Estimates, from a fitted model

For each compound: ML-estimated volume per atom [Å³]; ML-estimated highest phonon frequency [cm⁻¹]; ML-estimated thermal conductivity [W/(m K)]; ML-estimated Debye temperature [K]
K-Al compound KAl = 36.6, 320, 6.9, 224
potassium barium osmium oxide (KBa<sub>2</sub>OsO<sub>6</sub>) = 15.80, 800, 1.5, 264
Cd<sub>2</sub>H<sub>9</sub>C<sub>6</sub>BrN<sub>12</sub> = 11.85, 3600, 1.4, 264
ScSb4Os3 = 19.44, 260, 9, 259
Sn-Pt-Rh compound Sn<sub>2</sub>Pt<sub>0.06</sub>Rh<sub>0.94</sub> = 19.71, 220, 20, 278
BaAgTeF = 24.7, 230, 1.1, 197
Li<sub>2</sub>Ca<sub>2</sub>Ge<sub>2</sub>O<sub>7</sub> [P6<sub>1</sub>22] = 12.59, 820, 3.0, 478
Ca<sub>2</sub>TmSbO<sub>6</sub> = 12.88, 740, 3.1, 511
K<sub>2</sub>Te<sub>3</sub>S<sub>4</sub> = 30.1, 350, 1.0, 173
Mn12Tm = 13.49, 340, 5.8, 412
Rb<sub>5</sub>SiP<sub>3</sub> = 32.6, 550, 0.8, 167
tin aluminum telluride (Sn<sub>0.1</sub>Al<sub>0.9</sub>Te) [Fm-3m] = 27.9, 340, 3.3, 209
CeO<sub>2</sub>Ru<sub>2</sub>C = 13.32, 1000, 4.2, 352
CuH<sub>8</sub>C<sub>4</sub>MoBrO = 10.99, 3000, 1.5, 253
magnesium nickel phosphide (MgNi<sub>8</sub>P<sub>4</sub>) = 11.86, 420, 9, 396
Cu<sub>5</sub>Se<sub>2</sub>F<sub>2</sub>O<sub>8</sub> [P2<sub>1</sub>/c] = 12.33, 860, 2.1, 338
LuAlAu2 = 18.38, 220, 24, 172
Na<sub>2</sub>Gd<sub>2</sub>NiSi<sub>4</sub>O<sub>12</sub>F<sub>2</sub> = 11.99, 1000, 2.2, 494
SrGaIO<sub>2</sub> [Cmcm] = 21.2, 760, 2.0, 243
Sc<sub>3</sub>B<sub>2</sub>As<sub>5</sub> = 17.78, 670, 10, 366
Ce<sub>2</sub>B<sub>5</sub>H<sub>9</sub>C<sub>4</sub>Cl<sub>15</sub> [Cc] = 18.44, 2400, 1.6, 221
RbBC<sub>9</sub>N<sub>3</sub>F<sub>5</sub> = 13.84, 2300, 2.0, 228
Mg4Cu5Te3O18 = 10.90, 780, 4.3, 491
yttrium aluminum bismuth oxide (YAl<sub>3</sub>Bi<sub>4</sub>O<sub>12</sub>) = 13.07, 800, 1.6, 374
Al<sub>3</sub>Ag<sub>3</sub>W<sub>2</sub>Se<sub>7</sub>S<sub>3</sub> = 23.2, 470, 0.8, 190
Rb<sub>5</sub>CsCTe<sub>3</sub>O<sub>3</sub> = 33.6, 1100, 0.72, 136
Ta0.9Mn0.1Si2 = 14.26, 430, 19, 558
cesium gadolinium vanadium oxide (CsGdV<sub>4</sub>O<sub>12</sub>) = 15.98, 1000, 2.2, 310
LiGeAsSe = 22.7, 400, 4.4, 257
SrSmSe<sub>2</sub>BrO<sub>6</sub> = 17.08, 800, 1.3, 273
Ba<sub>2</sub>CuTe<sub>0.52</sub>S<sub>0.48</sub>O<sub>6</sub> = 14.19, 940, 1.9, 331
Cd<sub>2</sub>Zn<sub>2</sub>ClI<sub>7</sub> = 37.2, 230, 0.60, 122